Surrogate-model predictions

## LuRh2(110) (Fd-3m)/TiSi(110) (Pnma)
ML-predicted r2SCAN+rVV10 results
W_sep: 4.5 J/m²

## VTc(100) (Pm-3m)/CaF2(110) (Fm-3m)
ML-predicted r2SCAN+rVV10 results
remark: this method failed a lab check: work of separation
W_sep: 1.1 J/m²

## TbAs(100) (Fm-3m)/K3OI(100) (Pm-3m)
ML-predicted r2SCAN+rVV10 results
remark: this method failed a lab check: work of separation
W_sep: 1.1 J/m²

## Sr2Sn(001) (Pnma)/MnO2(101) (P4_2/mnm)
ML-predicted r2SCAN+rVV10 results
W_sep: 2.6 J/m²

## B-ended MgB2(0001)/Cr(110) interface
ML-predicted r2SCAN+rVV10 results
remark: this method has passed no lab check, and failed one on pairs that react
W_sep: 6 J/m²

## Pt(110) (Fm-3m)/Bi(0001) (R-3m)
ML-predicted r2SCAN+rVV10 results
W_sep: 2.5 J/m²

## Ca3SiO(100) (Pnma)/Na2Se(110) (Fm-3m)
ML-predicted r2SCAN+rVV10 results
W_sep: 0.8 J/m²

## NbP(001) (I4_1md)/RuGa2(001) (Fddd)
ML-predicted r2SCAN+rVV10 results
remark: this method failed a lab check: work of separation
W_sep: 3.9 J/m²

## Rb2PtS2(001) (Immm)/CdO(100) (Fm-3m)
ML-predicted r2SCAN+rVV10 results
W_sep: 0.4 J/m²

## Ca2Ta2O7(100) (Fd-3m)/Ag2BaSnSe4(001) (I222)
ML-predicted r2SCAN+rVV10 results
W_sep: 1.1 J/m²

## YAg(110) (Pm-3m)/AlB2(0001) (P6/mmm)
ML-predicted r2SCAN+rVV10 results
W_sep: 3.1 J/m²

## YPt3(100) (Pm-3m)/CuI(10-10) (P6_3mc)
ML-predicted r2SCAN+rVV10 results
remark: this method failed a lab check: work of separation
W_sep: 1.8 J/m²

## NbAs2(001) (C2/m)/Ti(10-10) (P6_3/mmc)
ML-predicted r2SCAN+rVV10 results
W_sep: 4.5 J/m²

## PrH2(111) (Fm-3m)/WC(10-10) (P-6m2)
ML-predicted r2SCAN+rVV10 results
W_sep: 3 J/m²

## Rh(001) on Ta2O5(111) (B-type pentoxide structure)
ML-predicted r2SCAN+rVV10 results
remark: this method failed a lab check: a work of adhesion's change between two substrates
W_sep: 1.4 J/m²

## Fd-3m PrPt2(110) on Fm-3m Cu(100)
ML-predicted r2SCAN+rVV10 results
W_sep: 3 J/m²